Neural-network predictions

Calculations on the rhombohedral KDyS2(10-14)/C54 RuAl2(111) interface with ML-r²SCAN+rVV10 with HSE06 band edges (remark: 4f levels left out) yield a VBO (film − the substrate) of -2.79 eV.
Calculations on the cubic ScNiSb(110)/trigonal SiO2(10-11) interface, coincidence cell 2 with ML-r²SCAN+rVV10 with HSE06 band edges yield a VBO (film − the substrate) of 4.81 eV.
With ML-r²SCAN+rVV10 with HSE06 band edges, we obtain for the rhombohedral MgTiO3(0001)/cubic CeO2(111) interface a VBO (film − the substrate) of -0.03 eV.
With ML-r²SCAN+rVV10 with HSE06 band edges, we obtain for the tetragonal Cu2CdSnS4(001)/tetragonal CdZnTe2(001) [zincblende (100)] interface a VBO (film − the substrate) of -0.69 eV.